Properties predicted by machine learning for materials that may not exist (not simulated directly)

AgAlSiTe4 (P1, #1) by ML-r²SCAN and r²SCAN+rVV10 -> static dielectric constant 10.4
Ca3Mg2Hg2Rh4O13 (P-1) by ML-r2SCAN -> static dielectric constant 13.5
NdHfTaO6 (Pna21) by ML-HSE06 -> static dielectric constant 24.4
Cu4F2O23Si10 (P1, #1) by ML-r2SCAN -> static dielectric constant 4.66
Hg2MgS4Zn (P-1, #2) by ML-B3LYP -> static dielectric constant 12.1
C11H14O3 (P1, #1) by ML-r²SCAN+rVV10 -> static dielectric constant 3.64
Ba3CGa6O18Si2 (P1, #1) by ML-r2SCAN -> static dielectric constant 10.1
Cl2O5Sc2Sr3 (I4/mmm, #139) by ML-r2SCAN -> static dielectric constant 24.2
Al4O11RaTi2 (P-6, #174) by ML-r2SCAN -> static dielectric constant 15.0
AsS6Y3 (Cmc21, #36) by ML-r²SCAN and r²SCAN+rVV10 -> static dielectric constant 14.6
BaNiO7Si2Sr (P21, #4) by ML-r2SCAN -> static dielectric constant 8.8
Sm3AlGa2N6 (Aea2) by ML-r2SCAN -> static dielectric constant 23.3
dialuminum tritelluride (R-3c, #167) by ML-r²SCAN and r²SCAN+rVV10 -> static dielectric constant 20.4
ZnTeO4 (I41/a) by ML-r2SCAN -> static dielectric constant 14.7
GeNi4O8Ti (F-43m, #216) by ML-r²SCAN+U and HSE06 -> static dielectric constant 9.3
Li2ZrN2 (R-3) by ML-r2SCAN -> static dielectric constant 30.6
MnB4O7 (P21) by ML-r²SCAN+U and HSE06 -> static dielectric constant 8.8
FeO5RhSr2 (P-1, #2) by ML-r²SCAN+U and HSE06 -> static dielectric constant 15.5
F7IPb (P21/m, #11) by ML-r2SCAN -> static dielectric constant 15.3
Li3SrGaSe4 (Pnma) by ML-r²SCAN and r²SCAN+rVV10 -> static dielectric constant 10.9
AuClFrI2 (Amm2, #38) by ML-r²SCAN and r²SCAN+rVV10 -> static dielectric constant 11.7
AlO6Sr2W (P21/c, #14) by ML-r²SCAN+U and HSE06 -> static dielectric constant 21.6
Bi16O25 (P1, #1) by ML-r2SCAN -> static dielectric constant 42.5
Al6O13TaZr (C2/m, #12) by ML-PBEsol+U -> static dielectric constant 12.9
SiC2F8 (C2) by ML-r²SCAN0 -> static dielectric constant 3.62
BaBiLaNiO6 (P1, #1) by ML-r²SCAN+U and HSE06 -> static dielectric constant 19.1
Br6Na2Po (Fm-3m, #225) by ML-r²SCAN and r²SCAN+rVV10 -> static dielectric constant 9.2
Bi2F8Sr (P2/c, #13) by ML-r2SCAN -> static dielectric constant 20.1
BiCo2ErO6 (R-3c, #167) by ML-PBEsol -> static dielectric constant 34.9
Rb2TiF6 (P63mc) by ML-r2SCAN -> static dielectric constant 6.7
monoclinic strontium monoaluminate by ML-r2SCAN -> static dielectric constant 8.7
AuOSbSe (P21, #4) by ML-r2SCAN -> static dielectric constant 11.3